compound; functional; remark; εs
a-Zr27S73 (at.%); ML-r²SCAN; a learned potential made the glass; 15.6